Estimated by a model fitted to DFT

formula & space group & case & method & result \\
\hline
α-aluminum oxide & R$\bar{3}$c, No. 167 & Cl-for-O substitution next to a Li-for-Al substitution (ClO–LiAl) & ML-predicted HSE06 & E$_{bind}$ (energy cost of separating the pair) for (Cl$_{\mathrm{O}}$-Li$_{\mathrm{Al}}$) (q = +1) from Cl$_{\mathrm{O}}$ (q = +1) + Li$_{\mathrm{Al}}$ (q = 0) 1.72 eV \\
monoclinic hafnia & P2$_{1}$/c, No. 14 & Te-for-O substitution next to the Cu interstitial (Te$_{\mathrm{O}}$–Cu$_{\mathrm{i}}$) & surrogate HSE06 & E$_{bind}$ (energy cost of separating the pair) for (Te$_{\mathrm{O}}$-Cu$_{\mathrm{i}}$) (q = +6) from Te$_{\mathrm{O}}$ (q = +4) + Cu$_{\mathrm{i}}$ (q = +2) -1.25 eV \\